# Approximate values from a learned model

formula & space group & theory & predicted E$_{gap}$ [eV] \\
\hline
rhombohedral K$_{3}$CaY$_{3}$Te$_{7}$ & R3m & ML-hybrid DFT (HSE06) & 1.81 \\
monoclinic LaSnO$_{3}$Cl & C2/m & ML-hybrid DFT (HSE06) & 4.79 \\
monoclinic MgPt$_{24}$Be$_{5}$Se$_{30}$ & C2 & ML-HSEsol & 1.00 \\
monoclinic CuPdSe$_{4}$ & C2/m & ML-hybrid DFT (HSE06) & 0.00 \\
CaZn3N2I2 & Pbca & ML-hybrid DFT (HSE06) & 3.31 \\
orthorhombic KAl$_{3}$FeHg$_{2}$Te$_{4}$S$_{4}$ & C222$_{1}$ & ML-QSGW & 2.47 \\
tetragonal Na$_{7}$O$_{2}$BrCl$_{2}$ & I4/mmm & ML-evGW0 & 5.04 \\
FePdAs3Se & P21 & ML-hybrid DFT (HSE06) & 0.00 \\